Compound  Functional  ρ_mass [g/cm3]
a-S34Ge25Se24Sb17  an ML model of a learned potential  4.02
amorphous As23Ge12Te65  an ML model of a learned potential  5.33
a-SiO2-Al2O3-TiO2 (27.4 mol% Al2O3 and 12.7 mol% TiO2, balance SiO2)  an ML model of a learned potential  2.51
a-SrO-Ta2O5-SiO2-TiO2 (26.1 mol% SiO2, 13.6 mol% Ta2O5 and 6.8 mol% TiO2, balance SrO)  an ML model of a learned potential  4.90
amorphous As28Si6Se50Te16  an ML model of a learned potential  4.31
a-Se66Sb16Ge14Ga4  an ML model of a learned potential  4.57
a-Ga47Se25S16Si12  an ML model of a learned potential  4.14
amorphous Sb oxynitride with 40% N  an ML model of a learned potential  5.04
amorphous Si95Ta5 oxynitride with 8% N  an ML model of a learned potential  2.55
a-Te86S8As6  an ML model of a learned potential  5.63
a-Te73Ge14Sb13  an ML model of a learned potential  5.68
a-As44Se24Ge18Te14  an ML model of a learned potential  4.65
a-As56Si44  an ML model of a learned potential  3.90
a-Si67Sb33  an ML model of a learned potential  4.34
a-Si0.78Ti0.22O1.17N0.55  an ML model of a learned potential  2.79
amorphous Sb95Ti5 oxide  an ML model of a learned potential  4.38